Machine-learning estimates, not calculations

Formula	Symmetry	System	Functional	Remark	Result
CaF2	Fm-3m	Mg substituting for Ca next to S substituting for F	estimated HSE06	shallow levels aren't counted	+4/+3 transition level relative to the CBM (downward) 8.72 eV
alpha-quartz SiO2	-	complex of substitutional Ge on the Si sublattice and interstitial Cu	surrogate HSE06	shallow levels aren't counted	transition level for +2/+1 relative to the VBM 1.32 eV
InGaZnO4	P2/m	W on the Ga sublattice immediately neighbouring the K-on-Zn substitution, an ordered alloy	estimated HSE06	-	fixed-charge binding energy (q = +1) 0.68 eV
SiC	F-43m	substitutional Y on the Si sublattice diffusing with a Si vacancy carrying total charge +3, 3C	surrogate r2SCAN	-	diffusion barrier 5.15 eV
α-Al2O3	-	Bi_int in charge state +1	estimated r2SCAN	-	migration barrier 1.74 eV
monoclinic HfO2	-	Ag_Hf-Lu_Hf complex	ML-predicted HSE06	-	stabilization energy of the pair in Ag_Hf(+1) + Lu_Hf(-1) → Ag_Hf–Lu_Hf(0) 0.79 eV
diamond cubic Si	Fd-3m	Se on Si's site next to interstitial Co	ML-predicted HSE06	shallow levels aren't counted	position of the +1/0 level above the VBM 1.02 eV
wurtzite AlN	-	complex of the nitrogen vacancy and a vacancy on the nitrogen site	ML-predicted HSE06	shallow levels aren't counted	thermodynamic +1/0 level above the valence band 3.74 eV
MgO	-	interstitial I in charge state +1, rock-salt	ML-predicted r2SCAN	-	energy barrier for diffusion (excluding formation) 1.82 eV
monoclinic ZrO2	-	nearest-neighbour pair of interstitial Li and substitutional Hf on the Zr site	ML-HSE06	-	binding energy of the -1 complex 0.07 eV
GaAs	-	Ta on Ga moving with a neighbouring V_Ga in charge state -1, zinc-blende	ML-estimated r2SCAN	-	migration barrier 2.03 eV
diamond	-	N on C's site next to interstitial Cu	ML-predicted HSE06	-	charge-conserving binding energy for N_C(-1) + Cu_i(0) → N_C–Cu_i(-1) 2.59 eV
CdTe	F-43m	N on the Te site paired with a Te vacancy carrying total charge +1, zinc-blende	ML-estimated r2SCAN	-	migration barrier 1.5 eV
bulk 2H-MoS2	-	Ti_Mo-Zn_Mo pair	surrogate HSE06	-	energy lowering upon pairing, Ti_Mo(-1) + Zn_Mo(-1) → Ti_Mo–Zn_Mo(-2) 0.23 eV
wurtzite ZnO	P63mc	Li-on-Zn substitution in the first coordination shell of a single C atom replacing O	ML-predicted HSE06	shallow levels aren't counted	+1/0 thermodynamic level (from VBM) 1.58 eV
wurtzite GaN	-	extra, interstitial Cl atom beside La at a Ga site	ML-HSE06	-	binding energy (positive if they attract) (La_Ga(0) + Cl_i(0) → La_Ga–Cl_i(0)) 0.49 eV
Y2O3	Ia-3	Nb_Y + V_Y complex, q = -1, bixbyite	estimated HSE06	-	hopping barrier for long-range diffusion 3.35 eV
β-Ga2O3	-	Ca at a Ga site paired with a Mg atom occupying a Ga site	ML-predicted HSE06	-	stabilization energy of the pair in Ca_Ga(0) + Mg_Ga(0) → Ca_Ga–Mg_Ga(0) 0.55 eV
zircon-type HfSiO₄	-	pair made of a hafnium vacancy and an interstitial vanadium atom	ML-estimated DFT-HSE06	-	binding energy Eb (isolated defects minus complex) for V_Hf⁻ + vanadiumᵢ³⁺ -> (V_Hf–vanadiumᵢ)²⁺ 4.59 eV
bulk 2H-WSe2	-	single Mg atom replacing W and interstitial Li side by side	ML-estimated HSE06	shallow levels aren't counted	ε(-1/-2) − E_V 0.76 eV
A-La2O3	-	Mg substituting for La paired with one F atom in an interstitial position at nearest-neighbour distance	surrogate HSE06	shallow levels aren't counted	transition level above valence band (0/-2) 1.3 eV
zinc-blende ZnS	-	Zr at a site normally held by Zn next to the C interstitial	ML-estimated HSE06	shallow levels aren't counted	E(0/-1) − E_VBM 3.08 eV
bulk hexagonal BN	-	+1 state of K in interstitial configuration	ML-predicted r2SCAN	-	long-range migration barrier 0.43 eV
Ge-I	-	single N interstitial immediately neighbouring a vacancy left by a missing Ge atom	ML-HSE06	shallow levels aren't counted	ε(-1/-2) above the valence band maximum 0.64 eV